pyrochlore lutetium stannate, chlorine-on-oxygen substitution (Cl_{O}) by ML-r2SCAN with HSE06 band edges (remark: further charges may be stable) → (+1/0) donor level below the conduction band 0.15 eV
CaFeRhP2 (I-4m2) by ML-r2SCAN → average interband contribution to Im(ε) in the 800–2500 nm range 29.8